At the ML-r2SCAN+rVV10 level, the Sm–Li antisite pair in Li₉SmTe₆ (No. 87) (charge: 0) shows a formation energy of a close antisite pair of 1.7 eV.

At the ML-r2SCAN level, a Na₄Ag₃BaF₁₂(310) slab (No. 204) shows a specific surface energy of 0.5 J m-2.

At the ML-r2SCAN+rVV10 with HSE06 band edges level, a substitutional O impurity at the Cl site in TcCl₃ (No. 11) (remark: further charges may be stable) shows an ε(0/+1) − E_v of 0.4 eV.

According to ML-r2SCAN, a stack with a mixed oxide of tantalum (75%) and niobium (25%) between amorphous SiO₂ and amorphous HfO₂ (remark: a learned potential made the glass; this method failed a lab check; the HfO2 is largely crystalline) has a threshold voltage shift of -0.21 V.

At the ML-r2SCAN+rVV10 with HSE06 band edges level, monolayer SnS2 on Rh(111) (remark: this method failed a lab check) shows an n-type barrier height of 0.4 eV.

According to ML-r2SCAN, amorphous Si53Sr38Y9 oxide (remark: a learned potential made the glass) has a predicted band gap including tail states of 4.4 eV.

At the ML-r2SCAN+rVV10 level, non-crystalline Si-Zr-Mg-O-N (cation ratio Si:Zr:Mg = 65:19:16, N/(N+O) = 0.2) (remark: a learned potential made the glass) shows a density of 3.2 g cm⁻³.

According to ML-PBEsol, BaBe₆Pd₇F₄₂ (No. 148) has a B_0 of 27 GPa.

At the ML-r2SCAN with HSE06 band edges level, the TiGe₂/AlN (0001̄) interface (remark: this method failed a lab check) shows an n-type barrier height of 2.4 eV.

At the ML-r2SCAN+rVV10 level, L21 Co₂FeAl (100) deposited on rhombohedral InF₃ (0001) (remark: this method failed a lab check) shows a W_sep of 1.5 J m-2.

At the ML-r2SCAN level, a SrSiTeO₆(101̄2) slab (No. 163) shows an ionization potential (IP) of 6.5 eV.

At the ML model of the study of a defect (r2SCAN, against HSE06's band edges) level, an interstitial H atom in In₃GaO₆ (No. 206) (remark: further charges may be stable) shows a defect formation energy E_f (E_F at midgap, most favorable chemical potentials) of -0.4 eV.

At the ML-r2SCANh level, Nd2PtO4 (I4/mmm) (remark: 4f levels left out) shows a predicted E_gap of 0.8 eV.

At the ML-r2SCAN+rVV10 level, the (01-12) surface of TlTbSe2 (R-3m) (from the bulk band edges) (remark: 4f levels left out) shows an ionization potential (IP) of 5.0 eV.

At the ML-r2SCAN, quasi-harmonic to first order level, Bi₃In₅O₁₂ (No. 230) shows a direction-averaged linear expansion coefficient α_L(300 K) computed with the r2SCAN functional of 12 ppm/K.

According to ML-r2SCAN+rVV10, the AuIn₂ (111)/1L phosphorene contact has a work per unit area to rigidly separate the interface of 0.6 J m-2.

At the ML-r2SCAN+D3 level, non-crystalline Ge–Si–Sb–Te (5 at.% Ge, 13 at.% Si, 5 at.% Sb and 77 at.% Te) (remark: a learned potential made the glass) shows a formation energy E_f of 0.0 eV per atom.

According to ML-r2SCAN+rVV10 with HSE06 band edges, H on S's site in Mg3Se2S (Cc) (in the growth that favours it most) (remark: further charges may be stable) has a defect formation energy at mid-gap of 1.6 eV.

According to ML-r2SCAN+rVV10 with HSE06 band edges, a substitutional Cl impurity at the S site in Li₅GaS₄ (No. 111) (at the allowed chemical potentials that minimize its formation energy) (remark: further charges may be stable) has a defect formation energy at mid-gap of 0.6 eV.

According to ML-HSE06, CaSi₂O₅ (No. 213) has a predicted E_gap of 6.8 eV.

According to ML-r2SCAN, a neutral Ga vacancy in Co2NbGa (Fm-3m) (Ga-rich) has a formation energy of 3.6 eV.

At the ML-r2SCAN+D3 level, non-crystalline As–Sb–Te (45 at.% As, 22 at.% Sb and 33 at.% Te) (remark: a learned potential made the glass) shows a formation energy E_f of 0.1 eV per atom.

According to ML-r2SCAN, a Cs₂AgNdCl₆(111) slab (No. 225) (remark: 4f levels left out) has an ionization potential (IP) of 6.2 eV.

According to ML-r2SCAN+rVV10, BaCu₂As₂ (No. 139) has a predicted E_gap of 0.0 eV.

According to ML-r2SCAN+rVV10 with HSE06 band edges, monolayer antimonene on HfSiS (remark: this method failed a lab check) has an n-type barrier height of 1.2 eV.

According to ML-HSE06, a substitutional Mn impurity at the Cu site in AgCu₂PSe₄ (No. 121) (remark: further charges may be stable) has an ε(0/+1) − E_v of 1.2 eV.

At the ML-r2SCAN level, Hf₂NbSn (No. 63) shows a free-carrier plasma frequency of 3.2 eV.

At the ML-r2SCAN level, Mn₁₄VFe₁₁SnIr₇ (No. 152) shows a formation energy per atom of -0.2 eV per atom.

At the ML-r2SCAN level, Zn₂Si₂AsP₃ (No. 5) shows an average LTC at room temperature excluding isotope scattering, from r2SCAN Boltzmann transport calculations of 24 W/m-K.

At the ML-r2SCAN level, the (100) surface of Hf4FeN2 (Fmm2) shows a work function of 3.5 eV.

At the ML-r2SCAN+rVV10 with HSE06 band edges level, the C15 ZrW₂ (111)/zircon-type TbAsO₄ (110) contact (remark: this method failed a lab check; 4f levels left out) shows an n-type barrier height of 1.2 eV.

According to ML-r2SCAN, a VAl₈(101̄1) slab (No. 162) has a specific surface energy of 1.1 J m-2.